In5BAs3P3 (space group F-43m) by ML-r²SCAN, quasi-harmonic to first order → mean linear thermal expansion coefficient at room temperature from r2SCAN 5 ppm/°C
Fe5Co2 (space group R-3m) by ML-r²SCAN, quasi-harmonic to first order → mean linear thermal expansion coefficient at room temperature from r2SCAN 9 ppm/°C
MgBe2Se3 (space group Cc) by ML-r²SCAN, quasi-harmonic to first order → mean linear thermal expansion coefficient at room temperature from r2SCAN 7 ppm/°C
Hf3SO8 (space group I-42m) by ML-r²SCAN, quasi-harmonic to first order → mean linear thermal expansion coefficient at room temperature from r2SCAN 8 ppm/°C
ZrPt3 (space group R-3m) by ML-r2SCAN meta-GGA → average linear thermal expansivity at room temperature 9 ppm/°C
BaLu2O4 (space group Pnma) by ML-r2SCAN meta-GGA → average linear thermal expansivity at room temperature 9 ppm/°C
Ba3Zr2O7 (space group I4/mmm) by ML-r²SCAN, quasi-harmonic to first order → mean linear thermal expansion coefficient at room temperature from r2SCAN 9 ppm/°C
NdNiC2 (space group Amm2) by ML-r²SCAN, quasi-harmonic to first order → mean linear thermal expansion coefficient at room temperature from r2SCAN 8 ppm/°C